# Surrogate-model predictions for real and hypothetical materials (not first-principles results)

1. junction between Na₀.₅Ag₀.₅Ta₀.₅Nb₀.₅O₃ and lanthanum aluminate on a (001) LaAl₀.₇₅Ga₀.₂₅O₃ substrate: an ML model of a dielectric-dependent hybrid with spin–orbit coupling (remark: this method failed a lab check) electron barrier from the first layer into the second 2.07 eV
2. clinobarylite (Be₂BaSi₂O₇), Li-on-Be substitution (Li_Be): ML-r²SCAN with HSE06 band edges (remark: further charges may be stable) transition level above valence band (0/-1) 1.82 eV
3. amorphous SiO₂/HfO₂ gate stack with 75% Sm–25% B oxide dipole layer: ML-DFT (r2SCAN) (remark: a learned potential made the glass; this method failed a lab check; the HfO2 is largely crystalline) threshold shift -0.404 V
4. rhombohedral yttrium aluminum telluride Y₂Al₂Te (No. 166): ML-DFT (r2SCAN) estimated band gap 0.00 eV